crystal & space group & system & functional & remark & result \\
\hline
amorphous W44As18Se38 & - & - & ML-r2SCAN & a learned potential made the glass & static dielectric constant ε$_0$ 16 \\
Ti$_7$B$_5$S$_4$ & P$\bar{6}$ & - & ML-r2SCAN & - & formation energy per atom -1.3 eV/atom \\
junction between KTaO$_3$ and PbHfO$_3$, coherently strained to (001)-oriented Ba$_{0.5}$Ca$_{0.5}$Hf$_{0.25}$Sn$_{0.75}$O$_3$ & - & - & an ML model of a dielectric-dependent hybrid + SOC & this method failed a lab check & conduction-band edge of PbHfO$_3$ above that of KTaO$_3$ 0.5 eV \\
KNa$_2$O(OH) & I4mm & substitutional Mo on the K site & ML-HSE06 & further charges may be stable & trap level E$_t$ − E$_v$ (+/0) 3.3 eV \\
a-B$_{0.63}$W$_{0.37}$O$_{2.055}$ & - & - & ML-r2SCAN with HSE06's shift & a learned potential made the glass; this method failed a lab check & predicted Tauc gap 4.4 eV \\
fcc Ga & - & dilute Sc impurity & ML-r2SCAN & - & solution energy E$_{sol}$ (elemental solute reference) -1.5 eV \\
Fm-3m RbCl(100) on P21/c TaON(100) & - & - & ML-r2SCAN+rVV10 with HSE06 band edges & - & valence-band edge of RbCl above that of TaON -0.6 eV \\
Sc$_2$Ta$_7$BiP$_2$O$_{27}$ & P6$_3$mc & - & ML-HSE06 & - & static dielectric constant 31 \\
Ag4TiS4 & I-42m & - & ML-HSE06 & - & ε$_∞$ 6.4 \\
CaIrNiGa2 & Imm2 & - & ML-r2SCAN & - & free-carrier plasma frequency 4.4 eV \\
AsS & Fm$\bar{3}$m & arsenic–sulfur anti-site defect pair, charge: 0 & ML-r2SCAN+rVV10 & - & energy cost of swapping two nearby atoms 0.4 eV \\
junction between In$_{0.1875}$Ga$_{0.8125}$As$_{0.9375}$Sb$_{0.0625}$ and GaP$_{0.875}$As$_{0.125}$, coherently strained to (001)-oriented GaAs & - & - & ML-HSE06 + SOC & this method failed a lab check & valence-band edge of In$_{0.1875}$Ga$_{0.8125}$As$_{0.9375}$Sb$_{0.0625}$ above that of GaAs$_{0.125}$P$_{0.875}$ 0.4 eV \\
HfZrCo$_2$Zn & Imm2 & - & ML-r2SCAN & - & predicted electronic band gap 0.0 eV \\
junction between Ge$_{0.0625}$Si$_{0.9375}$ and Ge$_{0.28125}$Si$_{0.71875}$, coherently strained to (001)-oriented GaAs & - & - & ML-HSE06 + SOC & this method failed a lab check & valence-band edge of Si$_{0.9375}$Ge$_{0.0625}$ above that of Si$_{0.71875}$Ge$_{0.28125}$ -0.1 eV \\
Pbcn FeAl3Si2(001) on Fd-3m Si(100), fit 4 & - & - & ML-r2SCAN+rVV10 with HSE06 band edges & this method failed a lab check & n-type Schottky barrier 0.6 eV \\
film of P$\bar{1}$ Te$_3$SeO$_8$(001) on R$\bar{3}$m CdCN$_2$(01$\bar{1}$2) & - & - & ML-r2SCAN+rVV10 with HSE06 band edges & - & valence-band edge of Te$_3$SeO$_8$ above that of CdCN$_2$ -1.5 eV \\